Estimated by a model fitted to DFT

{"formula": "4H-SiC", "case": "Cr_i interstitial paired with a Cu_i interstitial", "xc": "ML-estimated HSE06", "binding energy (positive if they attract) (Fermi level at the valence band's top) [eV]": -0.46}